Surrogate-model predictions

Task: estimate the ML-estimated r²SCAN+rVV10 result for TiAl3-type NbGa<sub>3</sub>(101)/trigonal GeO<sub>2</sub>(10-11) (remark: this method failed a lab check: work of separation).
Answer: separation work 2.12 J/m2

Q: What does ML-estimated r²SCAN+rVV10 give for cuprite Cu<sub>2</sub>O(110)/rhombohedral RbSmS<sub>2</sub>(10-14)?
A: The separation work is 1.28 J/m2.

Task: estimate the ML-estimated r²SCAN+rVV10 result for P-31m BaSb2O6(11-20) on P42/ncm AuBr(001).
Answer: separation work 0.21 J/m2

Q: What does ML-estimated r²SCAN+rVV10 give for face-centered cubic Pb(110)/MgCu2-type NdPt<sub>2</sub>(110)?
A: The separation work is 1.96 J/m2.

Task: estimate the ML-estimated r²SCAN+rVV10 result for BaF<sub>2</sub>(111) (fluorite type) with an Y(0001) overlayer (remark: this method failed a lab check: a work of adhesion's change between two substrates).
Answer: ideal work of separation (W<sub>sep</sub>) 0.85 J/m2

Task: estimate the ML-estimated r²SCAN+rVV10 result for hexagonal AuSn(10-11)/orthorhombic AuSn<sub>4</sub>(010).
Answer: separation work 1.12 J/m2

Task: estimate the ML-estimated r²SCAN+rVV10 result for P4/mcc TaTe4(110) on F-43m ZnS(110) (remark: this method failed a lab check: work of separation).
Answer: separation work 0.24 J/m2

Q: What does ML-estimated r²SCAN+rVV10 give for tetragonal Ni<sub>3</sub>P(110)/cubic TaC(100)?
A: The separation work is 2.38 J/m2.

Q: What does ML-estimated r²SCAN+rVV10 give for body-centered cubic W(110)/spinel ZnCr<sub>2</sub>O<sub>4</sub>(100) (remark: this method failed a lab check: work of separation)?
A: The separation work is 2.81 J/m2.

Q: What does ML-estimated r²SCAN+rVV10 give for tetragonal NbAs(001)/orthorhombic ZrPtGe(001)?
A: The separation work is 4.06 J/m2.

Task: estimate the ML-estimated r²SCAN+rVV10 result for orthorhombic CuTe(001)/cubic Pd<sub>3</sub>Sn(100).
Answer: separation work 1.71 J/m2

Q: What does ML-estimated r²SCAN+rVV10 give for rhombohedral NiS(11-20)/rhombohedral BiI<sub>3</sub>(01-12) (remark: this method failed a lab check: work of separation)?
A: The separation work is 0.42 J/m2.